Estimates, from a fitted model

Columns: ML-estimated static dielectric constant; ML-estimated elastic modulus E [GPa]; ML-estimated volume per atom [Å³]; ML-estimated compression modulus [gigapascals]
TlAsH2O3: 13 23.5 14.48 20.0
orthorhombic SrTi0.99Cr0.01O3 [Pnma]: 310 267 11.83 172
CsRbP2O6: 6.3 33.7 17.74 25.5
CrPrSe3: 21 97 21.8 84
Y2CuS4: 13 76 21.7 76
NaF0.06Cl0.94: 5.8 36.2 22.0 26.0
SbS2F: 26 30.8 22.1 21.5
Y1.23In0.77S3: 14 69 23.6 71